ML estimates for known or invented materials:

Task: estimate the ML-r2SCAN result for the (010) surface plane of Tl2Fe3S4 (thallium iron sulfide) in Ibam (from the bulk band edges).
Answer: electron affinity χ 3.60 eV

Q: What does ML-r2SCAN give for the (210) surface plane of FeMnO3 (iron manganese oxide) in P4mm (from the bulk band edges)?
A: The electron affinity χ is 4.62 eV.

Q: What does ML-HSE06 give for the (010) surface plane of CaZnO2 (calcium zinc oxide) in Pna2_1 (from the bulk band edges)?
A: The electron affinity χ is 1.64 eV.

Task: estimate the ML-r2SCAN result for the (010) surface plane of ThCuS2 (thorium copper sulfide) in P2_12_12_1 (from the bulk band edges).
Answer: electron affinity χ 3.77 eV

Q: What does ML-HSE06 give for the (111) surface of Ca2CeTiN4 in P2/m (from the bulk band edges)?
A: The electron affinity χ is 2.00 eV.

Q: What does ML-HSE06 give for Li5AlSi2O8 (12-1) in C2 (from the bulk band edges)?
A: The electron affinity χ is 0.71 eV.

Task: estimate the ML-HSE06 result for B2CSe (102) in I-42d (from the bulk band edges).
Answer: electron affinity χ 3.57 eV

Task: estimate the ML-HSE06 result for Ca6TiSi2Sn3O18 (10-1) in Cm (from the bulk band edges).
Answer: electron affinity χ 2.29 eV

Task: estimate the ML-r2SCAN+rVV10 result for the (10-12) surface plane of MgZnSe2 (magnesium zinc selenide) in P3m1 (from the bulk band edges).
Answer: electron affinity χ 4.00 eV

Task: estimate the ML-r2SCAN+U result for SrFe(SO4)2 (10-1) in C2/m (from the bulk band edges).
Answer: electron affinity χ 2.88 eV

Task: estimate the ML-r2SCAN+rVV10 result for Ba6Sb4PdPt (110) in P-1 (from the bulk band edges).
Answer: electron affinity χ 2.34 eV

Q: What does ML-r2SCAN give for the (101) surface of TlHF2 in I4/mcm (from the bulk band edges)?
A: The electron affinity χ is 2.47 eV.

Q: What does ML-HSE06 give for the (010) surface plane of LiSrGaO3 (lithium strontium gallium oxide) in Cc (from the bulk band edges)?
A: The electron affinity χ is 1.12 eV.

Q: What does ML-r2SCAN give for the (100) surface plane of K3PS4 (potassium tetrathiophosphate) in P-42_1c (from the bulk band edges)?
A: The electron affinity χ is 2.16 eV.

Q: What does ML-r2SCAN+rVV10 give for the (10-1) surface plane of Y2Se3 (yttrium(III) selenide) in P2_1/m (from the bulk band edges)?
A: The electron affinity χ is 4.28 eV.

Task: estimate the ML-HSE06 result for the (010) surface of CsZn2HSb2O8 in Cmce (from the bulk band edges).
Answer: electron affinity χ 2.33 eV